Rough figures, taken from calculations and perturbed at random

With approximate HSE06, we obtain for the Sc_Hf-Si_Hf complex in HfZrO4 in Pc (an ordered alloy) (remark: the host may rearrange around Sc_Hf–Si_Hf(+1); the host may rearrange around Sc_Hf(+1)) a binding energy with the Fermi level at the host's own trapped hole's level of -0.06 eV. Calculations on antimony migration by the interstitial mechanism in HfSiO4 in I41/amd (zircon-type, charge +3) with approximate HSE06 yield a migration barrier (along [0 0 1]) of 1.9 eV. Calculations on Al substituting for Ga next to substitutional N on the O sublattice in β-Ga2O3 with approximate HSE06 (remark: Al_Ga–N_O(+5) may not be converged; Al_Ga–N_O(+4) has rearranged away from the named sites; the host may rearrange around Al_Ga–N_O(+4); the host may rearrange around Al_Ga–N_O(+5)) yield a ε(+5/+4) above the valence band maximum of 0.25 eV. Calculations on a complex of Ag replacing a Zn atom and Si substituting for Zn in B4 ZnO with approximate HSE06 yield a position of the +2/+1 level above the VBM of 0.11 eV. With approximate HSE06, we obtain for the Ba_Hf-Ta_Hf pair in monoclinic HfO2 a binding energy (positive if they attract) (Ba_Hf(-2) + Ta_Hf(-1) → Ba_Hf–Ta_Hf(-3)) of -0.08 eV. With approximate HSE06, we obtain for a nearest-neighbor pair of the gallium vacancy and indium in place of one gallium atom in α-GaN (remark: In_Ga–v_Ga can rearrange into a lower defect) a binding energy (positive if they attract) (In_Ga(0) + v_Ga(0) → In_Ga–v_Ga(0)) of 0.58 eV. With approximate HSE06, we obtain for a complex of In at a Si site and Sn on the Si site in silicon an energy released by the reaction In_Si(0) + Sn_Si(0) → In_Si–Sn_Si(0) of -0.25 eV. With approximate HSE06, we obtain for Y on the Al sublattice next to a single N vacancy in wurtzite AlN in P63mc a binding energy in the neutral charge state of 1.42 eV. With approximate HSE06, we obtain for an Al_B substitution next to an Al atom occupying a B site in hexagonal BN (remark: Al_B–Al_B(-1) has rearranged away from the named sites) a binding energy of the -1 complex of 1.59 eV. With approximate HSE06, we obtain for the C_O-Si_In pair in c-In2O3 (remark: C_O–Si_In(+3) has rearranged away from the named sites) a binding energy (positive if they attract) (between neutral defects) of 0.96 eV. Calculations on F on O's site next to a vacancy of Mg in rock-salt MgO with approximate HSE06 yield a 0/-1 level, VBM-referenced of 0.73 eV. With approximate HSE06, we obtain for F at a site normally held by O adjacent to substitutional F on the O site in wurtzite BeO in P63mc an energy released by the reaction F_O(-1) + F_O(-1) → F_O–F_O(-2) of 0.69 eV. Calculations on boron at a germanium site paired with substitutional nitrogen on the germanium sublattice in diamond-cubic Ge in Fd-3m with approximate HSE06 yield a -1/-3 transition level relative to the CBM (downward) of 0.48 eV.